Machine-learning estimates for known or invented materials (not first-principles results).

Zn3In2Cr12S24 in I-4m2
functional: ML-r²SCAN
Debye characteristic temperature from the first moment of the phonon spectrum: 473 K